Machine-learning estimates, not calculations

B at a Ga site next to a Mn_i interstitial in In0.5Ga0.5As, with In and Ga in alternate (001) planes (the real alloy is mostly random) was studied in ML-HSE06, where its fixed-charge binding energy for B_Ga(0) + Mn_i(+1) → B_Ga–Mn_i(+1) equals 0.23 eV.

Within ML-predicted HSE06, Ag at a site normally held by Si as a nearest neighbour of substitutional Nb on the Si site in α-quartz SiO2 (P3221) is found to have a binding energy at E_F = the conduction band's bottom of -1.06 eV.

The first-neighbour pair formed by Zr occupying one C site and F at an interstitial site in diamond was studied in ML-estimated HSE06, where its binding energy of the neutral pair equals 2.94 eV.

Within ML-HSE06, magnesium substituting for hafnium next to sodium in place of one silicon atom in HfSiO4 (I41/amd) is found to have a Fermi-level-dependent binding energy at the valence band's top of 1.32 eV.

A nearest-neighbor pair of phosphorus replacing a zirconium atom and indium at a zirconium site in HfZrO4 (Pc) (an ordered alloy) was studied in surrogate HSE06, where its binding energy, neutral complex from neutral partners equals 4.37 eV.

Within estimated HSE06, an interstitial Na atom as a nearest neighbour of one Na atom in an interstitial position in c-Si is found to have a binding energy (Fermi level at the conduction band's bottom) of -0.03 eV.

Within ML-HSE06, a nearest-neighbor pair of a N vacancy and Na on the Ga site in wurtzite GaN (P63mc) is found to have a binding energy (positive if they attract) (between neutral defects) of 4.78 eV.

Interstitial Co beside Se substituting for O in monoclinic ZrO2 was studied in ML-predicted HSE06, where its binding energy (positive if they attract) (Se_O(+2) + Co_i(+3) → Se_O–Co_i(+5)) equals -0.54 eV.